These calculated values have been blurred a little, so none is exact.

In the case of O on N's site next to O on N's site in Si2N2O (Cmc21) (remark: the host may rearrange around O_N–O_N(0)), the metastable transition level below conduction band (+1/0) from approximate HSE06 is 4.18 eV.
In the case of a Mg-for-Hf substitution next to a La-for-Hf substitution in monoclinic hafnia (remark: the host may rearrange around La_Hf–Mg_Hf(+2)), the metastable transition level below conduction band (+2/+1) from approximate HSE06 is about 5.38 eV.
With approximate HSE06, the metastable transition level below conduction band (-1/-2) for an Y-for-Hf substitution next to a La-for-Hf substitution in monoclinic hafnia is 4.4 eV.
Method: approximate HSE06; property: metastable transition level below conduction band (+4/+3); structure: Si on C's site next to interstitial O in 4H-SiC (P63mc) (remark: the host may rearrange around Si_C–O_i(+4); Si_C–O_i(+4) may not be converged); value: about 2.91 eV.
